# Learned estimates of DFT results for possibly hypothetical materials

| Formula | Method | Remark | Work of separation [J m⁻²] |
|---|---|---|---|
| CuPd(110) on WO2(100) (tugarinovite structure) | ML-r2SCAN+rVV10 | this method failed a lab check | 1.84 |
| Pd(111) on a rock salt-structured MgO(110) substrate | ML-r2SCAN+rVV10 | this method failed a lab check | 1.96 |
| Ta(110) on an orthorhombic perovskite-structured YAlO3(100) substrate | ML-r2SCAN+rVV10 | this method failed a lab check | 2.02 |
| Ta(110) on AlPO4(10−12) (berlinite structure) | ML-r2SCAN+rVV10 | this method failed a lab check | 1.47 |